Estimated by a model fitted to DFT

Compound  Theory  Remark  Work of separation [J/m²]
MgPd(110)/SrTl(100) interface  ML-r²SCAN+rVV10  -  1.74
Pd(110)/Ti2N(110) interface  ML-r²SCAN+rVV10  -  5.66
MoSe2(0001)/PdF4(110) interface  ML-r²SCAN+rVV10  -  0.61
Hf(0001)/BP(111)B interface  ML-r²SCAN+rVV10  this method failed a lab check: work of separation  3.91
Ta4AlC3(0001)/AuSn4(010) interface  ML-r²SCAN+rVV10  -  2.99
Nb5B6(010)/cubic GaN(110) interface  ML-r²SCAN+rVV10  this method failed a lab check: work of separation  3.71
Bi3Se4(0001)/SiC(110) [F-43m] interface  ML-r²SCAN+rVV10  this method failed a lab check: work of separation  1.41
Ba3SnO(110)/V2AlC(0001) interface  ML-r²SCAN+rVV10  -  1.34
Bi2O2S(021)/PbSe(111) interface  ML-r²SCAN+rVV10  -  0.38
LiF(110) (rock salt structure)/Pt(111) interface  ML-r²SCAN+rVV10  this method failed a lab check: a work of adhesion's change between two substrates  0.62
FeP2(101)/Ba2SnO4(001) interface  ML-r²SCAN+rVV10  -  0.92
R-3m B13C2(0001) on P6/mmm SrAg5(11-21)  ML-r²SCAN+rVV10  -  2.42